Estimated by a model fitted to DFT

ML-r2SCAN+rVV10 gives HfN (100) [Fm-3m] on top of SrF2 (110) [Fm-3m] (remark: this method failed a lab check: work of separation) a work of separation of 0.91 J/m².